However they are worded, all statements below give machine-learned estimates of the named method's results, not calculations or measurements. Some random noise has been added.

Density functional theory with surrogate HSE06 puts the defect binding energy (pair and separate parts all uncharged, positive means bound) for SnO2 with Bi on the O sublattice sitting right next to H at an interstitial site at about 0.6 eV.
Surrogate HSE06 pair binding energy (neutral charge states, negative if unbound) for substitutional Co on the Ga site in the first coordination shell of the Li_i defect in zinc-blende GaAs: 0.62 eV.
Surrogate HSE06 predicts the binding energy (separated minus paired, all defects neutral) for an extra Fe atom between lattice sites adjacent to an interstitial Nb atom in bulk 2H-MoS2 to be 1.57 eV.
According to surrogate HSE06, the defect binding energy (pair and separate parts all uncharged, positive means bound) for the nearest-neighbour pair of P substituting for As and substitutional O on the As site in zinc-blende BAs equals about 0.7 eV.
Q: What is the surrogate HSE06 binding energy (neutral pair relative to its separate neutral parts, positive if bound) for a defect pair in α-Al2O3 with Ba on the Al sublattice next to one Ru atom in an interstitial position? A: 6.4 eV.
Estimated neutral-pair binding energy for the nearest-neighbour configuration of the Au_Si substitutional defect and Bi at a site normally held by Zr in zircon, ZrSiO4 (surrogate HSE06): 3.82 eV.
The binding energy (cost of moving the two defects far apart, all species neutral) that surrogate HSE06 assigns to Ga at a site normally held by Si as a nearest neighbour of an interstitial B atom in Si3N4 (P63/m) is about 5.25 eV.
Going by surrogate HSE06, the binding energy for the 1NN complex of Sb substituting for Ga with an interstitial Pt atom in GaAs (remark: all defects neutral) should be 0.73 eV.
We report the surrogate HSE06 defect-pair binding energy (all species neutral, positive for attraction) for one Co atom in an interstitial position as a nearest neighbour of Co occupying one Si site in zircon, ZrSiO4 as about 5.3 eV.
According to surrogate HSE06, the neutral binding energy (referenced to the two isolated neutral defects, positive if pairing is favoured) for the Ag-on-Ce substitution in the first coordination shell of Ru at an interstitial site in fluorite CeO2 equals about 4.0 eV.
Turning to one Ta atom in an interstitial position immediately neighbouring an interstitial Cl atom in La2O3 (P-3m1), the surrogate HSE06 association energy (energy released on pairing, with all species neutral) amounts to about 4.2 eV.
Entry for substitutional O on the N site with an extra Au atom between lattice sites as its nearest neighbour in GaN (P63mc): surrogate HSE06 binding energy (drop in energy from two distant neutral defects to one neutral pair) = 2.2 eV.
The surrogate HSE06 defect-pair binding energy for the first-neighbour pair formed by the Ni-on-Y substitution and Ti substituting for Y in bixbyite Y2O3 (remark: all defects neutral) is 1.3 eV.
For a system consisting of Li on the Al sublattice with H at a site normally held by O as its nearest neighbour in Al2O3 (C2/m), the surrogate HSE06 pair dissociation energy (energy needed to split the neutral pair into isolated neutral defects) is about 2.6 eV.
The surrogate HSE06 prediction for the defect-defect binding energy of the first-neighbour pair formed by Cu on the Hf sublattice and one H atom in an interstitial position in HfZrO4 (remark: all defects neutral) is 4.8 eV.
Property: pair binding energy; system: the nearest-neighbour pair of one H atom in an interstitial position and Mn substituting for Cu in cuprite Cu2O (remark: all defects neutral); surrogate HSE06 value: about 2.4 eV.
